Estimates, from a fitted model

Columns: ML-estimated bandgap [eV]; ML-estimated Young's modulus [GPa]; ML-estimated formation enthalpy [eV/atom]
cobalt thallium iron oxide (Co0.3Tl0.7FeO3): 1.55 146 -1.36
CaHBr0.38Cl0.62 (P4/nmm): 5.03 55 -1.68
Ag2Al2STe3: 2.34 47.8 -0.54
As2O14Se2Sr3: 4.44 102 -1.96
barium strontium zinc nitride (Ba1.99Sr0.01ZnN2): 1.32 63 -0.59
RbBiSe0.9Te0.1O: 1.20 40.6 -1.13
Y(AlS2)3: 3.17 73 -1.62
Cs2Ga2O4.5S0.5: 4.62 58 -2.10